* C12H24ZnN10O8 (No. 2): ML-r2SCAN+rVV10 conduction-band effective mass 9 mₑ
* Au8Ta3Ag2 (No. 1): ML-r2SCAN+rVV10 Drude plasma frequency 3.5 eV
* Ca3NCl3 (No. 20): ML-r2SCAN+rVV10 hole effective mass mh* 12 mₑ
* KBrCl(010) surface (No. 42): ML-r2SCAN meta-GGA ionisation energy 6.3 eV
* K2MnPO4F (No. 4): ML-r2SCAN+U conduction-band effective mass 0.5 mₑ
* a-SiO2 with a crystalline Hf3TaC4 overlayer: ML-r2SCAN meta-GGA (remark: a learned potential made the glass) unrelaxed interfacial separation energy per unit area 1.0 J m-2
* Mn2BaS3 (No. 9): ML-HSE06 hybrid DFT estimated E_gap 3.0 eV
* NbTa4Ti3Gd4Ca3NaO28 (No. 1), titanium vacancy migration, ion charge: 2, path: the easiest: ML-r2SCAN on a learned potential's paths E_mig 2.7 eV